Estimated by a model fitted to DFT

The indium–vacancy pair moving on the silicon sublattice in 4H-carborundum (q = -2) was studied in ML-predicted HSE, where its migration barrier equals 3.82 eV.
Diffusion of interstitial scandium in cadmium(II) telluride (CdTe) (q = +1) was studied in ML-predicted r²SCAN, where its migration barrier equals 0.84 eV.
Diffusion of interstitial bismuth in zinc monoxide (ZnO) (q = +3) was studied in surrogate r²SCAN, where its migration barrier equals 1.2 eV.